{"formula": "alumotantite (TaAlO4)", "case": "native oxygen interstitial", "xc": "ML-DD-RSH-CAM", "remark": "further charges may be stable", "transition level above valence band (0/-1) [eV]": 3.9}
{"formula": "orthorhombic SrCO3", "sg": "Cmcm, orthorhombic", "case": "nitrogen at the oxygen position", "xc": "ML-HSE06 hybrid DFT", "remark": "further charges may be stable", "transition level above valence band (0/-1) [eV]": 3.0}
{"formula": "CdZn4Se5", "sg": "R3m", "case": "Li on Zn's site", "xc": "ML-r2SCAN with HSE06 band edges", "remark": "further charges may be stable", "transition level above valence band (0/-1) [eV]": 0.1}
{"formula": "tetragonal Sn2PtFeNb2", "sg": "I-42d, tetragonal", "case": "aluminum at the tin position", "xc": "ML-DD-RSH-CAM", "remark": "further charges may be stable", "transition level above valence band (0/-1) [eV]": 0.0}
{"formula": "orthorhombic Zn3CaS4", "sg": "Pmn21, orthorhombic", "case": "lithium at the calcium position", "xc": "ML-r2SCAN+rVV10 with HSE06 band edges", "remark": "further charges may be stable", "transition level above valence band (0/-1) [eV]": 0.7}
{"formula": "tetragonal Sn2TiO4", "sg": "P42/mbc, tetragonal", "case": "gallium at the titanium position", "xc": "ML-r2SCAN with HSE06 band edges", "remark": "further charges may be stable", "transition level above valence band (0/-1) [eV]": 0.2}
{"formula": "cubic NaTe2", "sg": "Pa-3, cubic", "case": "oxygen at the tellurium position", "xc": "ML-HSE06 hybrid DFT", "remark": "further charges may be stable", "transition level above valence band (0/-1) [eV]": 0.9}
{"formula": "monoclinic AlCaF5", "sg": "C2/c, monoclinic", "case": "sulfur at the fluorine position", "xc": "ML-r2SCAN with HSE06 band edges", "remark": "further charges may be stable", "transition level above valence band (0/-1) [eV]": 5.1}
{"formula": "orthorhombic NbTiSbO6", "sg": "Pna21, orthorhombic", "case": "native antimony interstitial", "xc": "ML-r2SCAN with HSE06 band edges", "remark": "further charges may be stable", "transition level above valence band (0/-1) [eV]": 2.8}
{"formula": "monoclinic SnKPS4", "sg": "P21/c, monoclinic", "case": "antimony at the tin position", "xc": "ML-r2SCAN with HSE06 band edges", "remark": "further charges may be stable", "transition level above valence band (0/-1) [eV]": 1.7}
{"formula": "tetragonal ScAsO4", "sg": "I41/amd, tetragonal", "case": "carbon at the oxygen position", "xc": "ML-HSE06 hybrid DFT", "remark": "further charges may be stable", "transition level above valence band (0/-1) [eV]": 3.9}
{"formula": "monoclinic GaZnAgTe3", "sg": "Cm, monoclinic", "case": "cobalt at the gallium position", "xc": "ML-r2SCAN+rVV10 with HSE06 band edges", "remark": "further charges may be stable", "transition level above valence band (0/-1) [eV]": 0.1}
{"formula": "monoclinic ScAgBaSe3", "sg": "P21/m, monoclinic", "case": "manganese at the scandium position", "xc": "ML-HSE06 hybrid DFT", "remark": "further charges may be stable", "transition level above valence band (0/-1) [eV]": 0.0}
{"formula": "orthorhombic Cu2Nd2O5", "sg": "Pbam, orthorhombic", "case": "missing neodymium atom", "xc": "ML-HSE06 hybrid DFT", "remark": "further charges may be stable; 4f levels left out", "transition level above valence band (0/-1) [eV]": 0.5}
{"formula": "Hf2PdPtAlSb", "sg": "R3m", "case": "Be on Pd's site", "xc": "ML-r2SCAN with HSE06 band edges", "remark": "further charges may be stable", "transition level above valence band (0/-1) [eV]": 0.2}
{"formula": "cubic Sn2Ag3Si3P6", "sg": "I-43m, cubic", "case": "carbon at the phosphorus position", "xc": "ML-HSE06 hybrid DFT", "remark": "further charges may be stable", "transition level above valence band (0/-1) [eV]": 0.0}
{"formula": "tetragonal BeSbAs", "sg": "P41212, tetragonal", "case": "missing antimony atom", "xc": "ML-HSE06 hybrid DFT", "remark": "further charges may be stable", "transition level above valence band (0/-1) [eV]": 0.6}
{"formula": "cubic SrSiO3", "sg": "Pm-3m, cubic", "case": "silver at the strontium position", "xc": "ML-r2SCAN with HSE06 band edges", "remark": "further charges may be stable", "transition level above valence band (0/-1) [eV]": 1.5}
{"formula": "orthorhombic Ga2Sr2O5", "sg": "Ima2, orthorhombic", "case": "bromine at the oxygen position", "xc": "ML-r2SCAN with HSE06 band edges", "remark": "further charges may be stable", "transition level above valence band (0/-1) [eV]": 3.2}
{"formula": "BaCu2O2", "sg": "I41/amd", "case": "C on O's site", "xc": "ML-r2SCAN with HSE06 band edges", "remark": "further charges may be stable", "transition level above valence band (0/-1) [eV]": 1.9}
{"formula": "monoclinic HgAg2GeS4", "sg": "Pc, monoclinic", "case": "nitrogen at the sulfur position", "xc": "ML-r2SCAN with HSE06 band edges", "remark": "further charges may be stable", "transition level above valence band (0/-1) [eV]": 0.5}
{"formula": "tetragonal Ca2GeSiSb4", "sg": "I-4, tetragonal", "case": "oxygen at the antimony position", "xc": "ML-r2SCAN with HSE06 band edges", "remark": "further charges may be stable", "transition level above valence band (0/-1) [eV]": 0.2}
{"formula": "Ba4Nb2TeO12", "sg": "R3m", "case": "P on O's site", "xc": "ML-HSE06 hybrid DFT", "remark": "further charges may be stable", "transition level above valence band (0/-1) [eV]": 2.7}
{"formula": "monoclinic In3Ta5Li2O18", "sg": "P2/c, monoclinic", "case": "nitrogen at the oxygen position", "xc": "ML-r2SCAN with HSE06 band edges", "remark": "further charges may be stable", "transition level above valence band (0/-1) [eV]": 2.1}
{"formula": "orthorhombic AlInCaO4", "sg": "Cmcm, orthorhombic", "case": "missing calcium atom", "xc": "ML-DD-RSH-CAM", "remark": "further charges may be stable", "transition level above valence band (0/-1) [eV]": 2.3}
{"formula": "trigonal PbRbCsF6", "sg": "P312, trigonal", "case": "missing fluorine atom", "xc": "ML-DD-RSH-CAM", "remark": "further charges may be stable", "transition level above valence band (0/-1) [eV]": 7.7}
{"formula": "monoclinic SrH4P2O4", "sg": "C2/c, monoclinic", "case": "hydrogen on the strontium site", "xc": "ML-HSE06 hybrid DFT", "remark": "further charges may be stable", "transition level above valence band (0/-1) [eV]": 2.7}
{"formula": "monoclinic CeNa2S3", "sg": "C2/m, monoclinic", "case": "sodium on the cerium site", "xc": "ML-r2SCAN+rVV10 with HSE06 band edges", "remark": "further charges may be stable", "transition level above valence band (0/-1) [eV]": 0.9}
{"formula": "orthorhombic SiAs2", "sg": "Pbam, orthorhombic", "case": "carbon at the arsenic position", "xc": "ML-DD-RSH-CAM", "remark": "further charges may be stable", "transition level above valence band (0/-1) [eV]": 0.4}
{"formula": "monoclinic TlSe3", "sg": "P21/m, monoclinic", "case": "nitrogen at the selenium position", "xc": "ML-DD-RSH-CAM", "remark": "further charges may be stable", "transition level above valence band (0/-1) [eV]": 0.4}
{"formula": "Ca3Al3NbSi2O14", "sg": "P321", "case": "Si vacancy", "xc": "ML-r2SCAN with HSE06 band edges", "remark": "further charges may be stable", "transition level above valence band (0/-1) [eV]": 2.6}
{"formula": "orthorhombic SnIn2Al2O7", "sg": "Pmn21, orthorhombic", "case": "nitrogen at the oxygen position", "xc": "ML-HSE06 hybrid DFT", "remark": "further charges may be stable", "transition level above valence band (0/-1) [eV]": 1.3}